{"compound": "SbWIO4", "space_group": "P4/nmm", "method": "ML-r2SCAN+rVV10 shifted to the HSE06 gap", "direct absorption onset at α = 10 μm⁻¹ [eV]": 2.77}
{"compound": "Sn5Zr3Ti2O15", "space_group": "Cmm2", "method": "ML-r2SCAN shifted to the HSE06 gap", "direct absorption onset at α = 10 μm⁻¹ [eV]": 3.76}
{"compound": "Ba2IF6", "space_group": "C2/c", "method": "ML-r2SCAN shifted to the HSE06 gap", "direct absorption onset at α = 10 μm⁻¹ [eV]": 4.10}
{"compound": "Sc2SbNSe3", "space_group": "P-3m1", "method": "ML-r2SCAN+rVV10 shifted to the HSE06 gap", "direct absorption onset at α = 10 μm⁻¹ [eV]": 1.81}
{"compound": "Cs4ZnSb2", "space_group": "R-3m", "method": "ML-r2SCAN+rVV10 shifted to the HSE06 gap", "direct absorption onset at α = 10 μm⁻¹ [eV]": 2.34}
{"compound": "Hf4ZrN2O15", "space_group": "P31", "method": "ML-r2SCAN+rVV10 shifted to the HSE06 gap", "direct absorption onset at α = 10 μm⁻¹ [eV]": 5.45}
{"compound": "Mg3Bi2Te5As8", "space_group": "P312", "method": "ML-r2SCAN+rVV10 shifted to the HSE06 gap", "direct absorption onset at α = 10 μm⁻¹ [eV]": 1.64}
{"compound": "AgCaF4", "space_group": "I4/mcm", "method": "ML-r2SCAN shifted to the HSE06 gap", "direct absorption onset at α = 10 μm⁻¹ [eV]": 3.37}
{"compound": "UO2Cl2", "space_group": "Pnma", "method": "ML-r2SCAN shifted to the HSE06 gap", "direct absorption onset at α = 10 μm⁻¹ [eV]": 3.61}
{"compound": "Na5SrTaAs4", "space_group": "Cc", "method": "ML-r2SCAN shifted to the HSE06 gap", "direct absorption onset at α = 10 μm⁻¹ [eV]": 2.31}
{"compound": "MnIn2Br8", "space_group": "C2/m", "method": "ML-r2SCAN+U+rVV10 shifted to the HSE06 gap", "direct absorption onset at α = 10 μm⁻¹ [eV]": 4.30}
{"compound": "MgHf(BO3)2", "space_group": "R-3", "method": "ML-r2SCAN shifted to the HSE06 gap", "direct absorption onset at α = 10 μm⁻¹ [eV]": 7.41}
{"compound": "Cs5AsS4Cl2", "space_group": "Amm2", "method": "ML-r2SCAN+rVV10 shifted to the HSE06 gap", "direct absorption onset at α = 10 μm⁻¹ [eV]": 4.41}
{"compound": "MnSe2O5", "space_group": "Pbcn", "method": "ML-r2SCAN shifted to the HSE06 gap", "direct absorption onset at α = 10 μm⁻¹ [eV]": 4.66}
{"compound": "Li2CeSe3", "space_group": "C2/m", "method": "ML-r2SCAN shifted to the HSE06 gap", "direct absorption onset at α = 10 μm⁻¹ [eV]": 2.13}
{"compound": "CrS2Br3O2F12", "space_group": "Ibam", "method": "ML-r2SCAN+rVV10 shifted to the HSE06 gap", "direct absorption onset at α = 10 μm⁻¹ [eV]": 4.07}
{"compound": "Rb2LiVO4", "space_group": "Cmc21", "method": "ML-r2SCAN shifted to the HSE06 gap", "direct absorption onset at α = 10 μm⁻¹ [eV]": 5.82}
{"compound": "CsNaTiTe3", "space_group": "C2/m", "method": "ML-r2SCAN+rVV10 shifted to the HSE06 gap", "direct absorption onset at α = 10 μm⁻¹ [eV]": 1.83}
{"compound": "RbNaY2Se4", "space_group": "P2/m", "method": "ML-r2SCAN+rVV10 shifted to the HSE06 gap", "direct absorption onset at α = 10 μm⁻¹ [eV]": 3.64}
{"compound": "ScAl7O12", "space_group": "Pc", "method": "ML-r2SCAN shifted to the HSE06 gap with spin–orbit coupling", "direct absorption onset at α = 10 μm⁻¹ [eV]": 7.24}
{"compound": "MnS3O9", "space_group": "Cc", "method": "ML-r2SCAN+U shifted to the HSE06 gap", "direct absorption onset at α = 10 μm⁻¹ [eV]": 4.46}
{"compound": "C6H24Ba2Cl2NiO24", "space_group": "P-1", "method": "ML-r2SCAN+U+rVV10 shifted to the HSE06 gap", "direct absorption onset at α = 10 μm⁻¹ [eV]": 7.26}
{"compound": "BaCrSeO6", "space_group": "P-31c", "method": "ML-r2SCAN shifted to the HSE06 gap", "direct absorption onset at α = 10 μm⁻¹ [eV]": 3.40}
{"compound": "K2NaLiO2", "space_group": "Ibam", "method": "ML-r2SCAN shifted to the HSE06 gap", "direct absorption onset at α = 10 μm⁻¹ [eV]": 5.17}